Surrogate-model predictions

{"compound": "sapphire (Al2O3)", "system": "C_Al-Na_Al", "method": "ML-predicted HSE06", "remark": "shallow levels aren't counted", "(0/1-) CTL above the VBM [eV]": 1.48}
{"compound": "diamond cubic Si", "space_group": "Fd-3m", "system": "interstitial Co next to interstitial O", "method": "estimated HSE06", "binding energy for Fermi energy at mid-gap (energy released on pairing) [eV]": 0.41}
{"compound": "zincblende SiGe", "system": "B_Si-K_i, atomically ordered alloy", "method": "ML-predicted HSE06", "binding energy for B_Si′ + K_i^{•} → (B_Si-K_i)^{×} (energy released on pairing) [eV]": 0.36}
{"compound": "molybdenite (MoS2)", "space_group": "P63/mmc", "system": "Si_Mo-Ta_Mo", "method": "ML-predicted HSE06", "binding energy for Si_Mo^{×} + Ta_Mo′ → (Si_Mo-Ta_Mo)′ (energy released on pairing) [eV]": 0.02}
{"compound": "α-SnO", "system": "Nb_Sn-W_Sn", "method": "surrogate HSE06", "binding energy for Nb_Sn^{•} + W_Sn^{•} → (Nb_Sn-W_Sn)^{••} (energy released on pairing) [eV]": -0.16}
{"compound": "β-Si3N4", "system": "B_Si-Be_i", "method": "surrogate HSE06", "binding energy for Fermi energy at the valence band edge (energy released on pairing) [eV]": 1.61}
{"compound": "low quartz (SiO2)", "system": "Ga_Si-Be_i", "method": "estimated HSE06", "remark": "shallow levels aren't counted", "(1+/1-) CTL below the CBM [eV]": 1.66}
{"compound": "monoclinic Ga2O3", "system": "Ba_Ga-Ti_Ga", "method": "ML-HSE06", "binding energy for neutral pair from neutral constituents (energy released on pairing) [eV]": 3.01}
{"compound": "monoclinic HfO2", "space_group": "P21/c", "system": "Nb on Hf's site next to interstitial Mn", "method": "ML-estimated HSE06", "remark": "shallow levels aren't counted", "(2+/1+) CTL above the VBM [eV]": 3.14}
{"compound": "rocksalt MgO", "system": "V_O-mediated Cl_O diffusion, q=+3", "method": "ML-estimated HSE06", "migration barrier [eV]": 2.14}
{"compound": "diamond (C)", "system": "Ga_C-N_C", "method": "estimated HSE06", "remark": "shallow levels aren't counted", "(1-/2-) CTL below the CBM [eV]": 0.07}
{"compound": "CuAu-I ordered InGaAs2", "system": "Na_Ga-Na_Ga, atomically ordered alloy", "method": "estimated HSE06", "remark": "shallow levels aren't counted", "(1-/2-) CTL above the VBM [eV]": 0.32}
{"compound": "zincblende GaP", "system": "F hopping between interstitial positions, q=+1", "method": "ML-estimated r²SCAN", "migration barrier [eV]": 1.32}
{"compound": "wurtzite AlN", "space_group": "P63mc", "system": "Li_Al-Ta_Al", "method": "surrogate HSE06", "binding energy for neutral pair from neutral constituents (energy released on pairing) [eV]": 7.42}
{"compound": "HfZrO4", "space_group": "Pc", "system": "F_O-In_Zr, atomically ordered alloy", "method": "ML-predicted HSE06", "binding energy for F_O^{•} + In_Zr^{×} → (F_O-In_Zr)^{•} (energy released on pairing) [eV]": 0.22}
{"compound": "rutile GeO2", "system": "W hopping between interstitial positions, q=+1", "method": "ML-predicted HSE06", "migration barrier [eV]": 1.68}